crystal	symmetry	case	method	remark	result
HfTa2Nb5SnC5	R-3m	(20-25) surface	ML-DFT (r2SCAN)	-	specific surface energy 2.17 J/m²
Fm-3m Cs2PbCl6(110) with a R-3 Y6WO12(11-20) overlayer	-	-	ML-r2SCAN+rVV10 with HSE06 band edges	-	valence-band offset (Y6WO12 minus Cs2PbCl6) 1.40 eV
CaPd2Ir5	Immm	-	ML-DFT (r2SCAN)	-	bulk modulus B 217 GPa
Ir3Pd3Rh2	Cmcm	(011) surface	ML-DFT (PBEsol)	-	specific surface energy 2.41 J/m²
amorphous Si60Sr27Al13 oxide	-	-	ML-r2SCAN+rVV10	a learned potential made the glass	Young's modulus 66 GPa
monoclinic Fe2PtTe6	C2/m	(4 0 -3) surface	ML-r2SCAN+D4	-	specific surface energy 0.32 J/m²
orthorhombic Hf2Ti15BiS9	Cmmm	-	ML-DFT (PBEsol)	-	ΔE_f -1.15 eV/atom
a-B0.38Ge0.34Si0.28O0.74N0.71	-	-	ML-r2SCAN with HSE06's shift	a learned potential made the glass; this method failed a lab check	predicted Tauc gap 4.16 eV
Na4ZnSb2	R-3m	-	ML-DFT (r2SCAN)	-	electron effective mass m* 0.29 mₑ
Zn(0001) on LaOCl(001) (matlockite structure)	-	-	ML-r2SCAN+rVV10 with HSE06 band edges	-	Schottky barrier Φ_n 1.71 eV
amorphous SiO2/HfO2 with an oxide layer of 75% W and 25% Sn	-	-	ML-DFT (r2SCAN)	a learned potential made the glass; this method failed a lab check; the HfO2 is largely crystalline	shift in threshold voltage -0.245 V
amorphous Al2O3 with a crystalline MoTiN2 overlayer, with 2 interfacial O atoms per nm²	-	-	ML-DFT (r2SCAN)	a learned potential made the glass	unrelaxed W_ad 2.74 J/m²
orthorhombic TiV5	Cmmm	-	ML-DFT (r2SCAN)	-	shear modulus of elasticity 45.6 GPa
rhombohedral Li2SrMg2Sn2	R-3m	-	ML-DFT (r2SCAN)	-	predicted E_gap 0.00 eV
triclinic BaMg2V2Bi2O11	P-1	-	ML-DFT (r2SCAN)	-	predicted E_gap 3.63 eV
NbCr2/AlGaN2(10-10) stack	-	-	ML-r2SCAN with HSE06 band edges	this method failed a lab check	Schottky barrier Φ_n 1.57 eV